Surrogate-model predictions

formula  space group  system  method  remark  (+/2+) defect level below the bottom of the conduction band [eV]
4H-silicon carbide  P63mc  substitutional zinc impurity at the silicon site complexed with a substitutional vanadium impurity at the carbon site  ML-estimated HSE06  shallow levels aren't counted  2.88